Estimates for ideal, clean interfaces

{"compound": "cubic CaO(100) with a trigonal CaIr2P2(10-10) overlayer", "method": "ML-estimated r²SCAN+rVV10", "ideal work of separation (W_sep) [J/m2]": 1.2}
{"compound": "orthorhombic TlAgTe(001) with a trigonal SrGeTeO6(0001) overlayer", "method": "ML-estimated r²SCAN+rVV10", "ideal work of separation (W_sep) [J/m2]": 1.1}